Values estimated by a neural network for materials that may not exist (not first-principles results).

PbI2 monolayer/Au (100) was studied in ML-r2SCAN+rVV10 with HSE06 band edges (remark: this method failed a lab check), where its electron Schottky barrier equals 0.24 eV.